Rough figures, taken from calculations and perturbed at random

m-HfO2, Mg on the Hf site paired with a Sc_Hf substitution
functional: approximate HSE06
remark: the host may rearrange around Mg_Hf–Sc_Hf(+2); the host may rearrange around Mg_Hf–Sc_Hf(+1)
+2/+1 level relative to the VBM: 0.35 eV

SiC, +1 state of the Li interstitial, 4H
functional: approximate r2SCAN
rate-limiting migration barrier (within the (0 0 1) plane): 2.43 eV